Rough figures, taken from calculations and perturbed at random.

For a GaAs/In0.0625Al0.1875Ga0.75As heterostructure, strained to GaAs (001), approximate HSE06 with spin–orbit coupling gives the electron barrier from the first layer into the second as 0.3 eV.
Density functional theory with approximate r2SCAN+rVV10 with HSE06 band edges puts the electron barrier for P-3m1 PtSe2(0001) on a Pnma SrTa2O6(101) substrate (remark: this method failed a lab check: a barrier's change between two metals on one substrate) at 2.9 eV.
For V_Ge-P_Ge in zinc-blende SiGe (ordered mixed crystal) (remark: P_Ge–v_Ge(+1) can rearrange into a lower defect; P_Ge–v_Ge can rearrange into a lower defect; v_Ge(0) can rearrange into a lower defect), approximate HSE06 gives the binding energy (positive if they attract) (Fermi level at the valence band's top) as 0.26 eV.
With exchange and correlation described by approximate dielectric-dependent hybrid with spin–orbit coupling, the electron barrier from the first layer into the second for β-Al0.25Ga1.75O3/β-Al1.5Ga0.5O3 on β-Al0.25Ga1.75O3(010) is 1.49 eV.
We report the approximate HSE06 segregation energy (from the interior of In0.5Ga0.5As) for substitutional Fe on the Al, Ga or In site at the In0.5Al0.5As/In0.5Ga0.5As(001) heterointerface (1.44 × 10¹⁴ atoms per square centimeter) as -0.1 eV.
Turning to indium occupying germanium or silicon sites at the interface of silicon grown on (001)-oriented Si0.75Ge0.25 (1.66 × 10¹⁴ atoms per square centimeter) (remark: the alloy is an ordered stand-in), the approximate HSE06 segregation energy (from the interior of Si0.75Ge0.25) amounts to 0.0 eV.
With approximate r2SCAN with HSE06 band edges, the hole barrier for a crystalline Ir3Pt/a-Al2O3 stack, with 4.5 interfacial O atoms per nm² (remark: a learned potential made the glass; doubtful) is 2.41 eV.
Evaluating the segregation energy (from the interior of Ge) for interstitial O at the Ge/Si(110) interface (1.59 × 10¹⁴ atoms per square centimeter) with approximate r2SCAN gives -1.60 eV.
Question: For substitutional S_Si in the amorphous film of the a-Ti0.50(Si,Ge)0.50/Si0.5Ge0.5 contact (wide sample 4, site 9, neighbours: 6 Ti, 2 Ge), what is the segregation energy from the bulk in approximate r2SCAN (VASP, relaxed)? Answer: -1.99 eV.
The binding energy (positive if they attract) (between neutral defects) that approximate HSE06 assigns to O_Se-Mo_W in 2H-WSe2 is -0.16 eV.
